Estimated by a model fitted to DFT

compound & functional & work of separation [J/m²] \\
\hline
Pt$_{2}$Si(101) (I4/mmm) on top of Hf$_{3}$Si$_{2}$(100) (P4/mbm) & ML-r2SCAN+rVV10 & 3.77 \\
TbMg(110) (Pm$\bar{3}$m) on top of Fe(110) (Im$\bar{3}$m) & ML-r2SCAN+rVV10 & 3.05 \\